{"formula": "hafnium silicate with an IrSc overlayer", "xc": "ML-DFT-r2SCAN", "remark": "a learned potential made the glass", "work of separation W_sep without relaxation [J m-2]": 2.55}
{"formula": "zirconia with an yttrium overlayer", "xc": "ML-DFT-r2SCAN", "remark": "a learned potential made the glass", "work of separation W_sep without relaxation [J m-2]": 4.84}
{"formula": "largely disordered LaMo on amorphous HfO2", "xc": "ML-DFT-r2SCAN", "remark": "a learned potential made the glass", "work of separation W_sep without relaxation [J m-2]": 3.43}
{"formula": "HfMo on amorphous HfO2 with 7 O/nm² between them", "xc": "ML-DFT-r2SCAN", "remark": "a learned potential made the glass", "work of separation W_sep without relaxation [J m-2]": 3.64}